Surrogate-model predictions

Task: estimate the ML-predicted DFT-HSE06 result for sulfur substituting for carbon neighboring yttrium substituting for silicon in 4H-SiC (P63mc).
Answer: binding energy of the complex for (S_C–Y_Si)^+ from S_C^2+ + Y_Si^- (energy cost of separating the pair) 1.47 eV

Q: What does surrogate DFT-HSE06 give for gallium substituting for aluminum neighboring a cobalt interstitial in α-Al2O3?
A: The binding energy of the complex for E_F at the CBM (energy cost of separating the pair) is 0.37 eV.

Q: What does ML-estimated DFT-HSE06 give for a beryllium interstitial neighboring a chromium interstitial in monoclinic HfO2 (remark: shallow levels aren't counted)?
A: The (0/2+) transition level above the valence band is 4.2 eV.

Q: What does estimated DFT-HSE06 give for a lithium interstitial neighboring a manganese interstitial in c-Si?
A: The binding energy of the complex for (Li_i–Mn_i)^2+ from Li_i^+ + Mn_i^+ (energy cost of separating the pair) is -0.04 eV.

Task: estimate the ML-predicted DFT-HSE06 result for scandium substituting for titanium neighboring a sodium interstitial in anatase (TiO2).
Answer: binding energy of the complex for Fermi level at the host's own trapped hole's level (energy cost of separating the pair) -0.16 eV

Q: What does estimated DFT-HSE06 give for antimony substituting for zinc neighboring tin substituting for gallium in monoclinic InGaZnO4 (P2/m) (ordered mixed crystal)?
A: The binding energy of the complex for (Sb_Zn–Sn_Ga)^2+ from Sb_Zn^+ + Sn_Ga^+ (energy cost of separating the pair) is -0.3 eV.

Q: What does surrogate DFT-HSE06 give for Na on Hf's site next to Ta on Zr's site in HfZrO4 (Pc) (an ordered alloy)?
A: The binding energy of the complex for neutral pair from neutral constituents (energy cost of separating the pair) is 4.07 eV.

Task: estimate the ML-predicted DFT-r2SCAN result for migration of the Fe_Zn–V_Zn pair in zinc-blende ZnTe (F-43m) (-3 charge state).
Answer: migration barrier 1.31 eV

Task: estimate the ML-predicted DFT-HSE06 result for barium substituting for gallium neighboring carbon substituting for oxygen in monoclinic Ga2O3.
Answer: binding energy of the complex for E_F at midgap (energy cost of separating the pair) 2.22 eV

Task: estimate the ML-estimated DFT-HSE06 result for sulfur substituting for nitrogen neighboring a cobalt interstitial in wurtzite AlN (P63mc) (remark: shallow levels aren't counted).
Answer: (0/+) donor level above the valence band 4.39 eV

Task: estimate the ML-estimated DFT-HSE06 result for scandium substituting for molybdenum neighboring tantalum substituting for molybdenum in 2H-MoS2 (remark: shallow levels aren't counted).
Answer: (3−/2−) triple acceptor level above the valence band 1.03 eV

Task: estimate the ML-DFT-HSE06 result for scandium substituting for gallium neighboring a chromium interstitial in alpha-GaN (remark: shallow levels aren't counted).
Answer: (+/2+) double donor level above the valence band 1.65 eV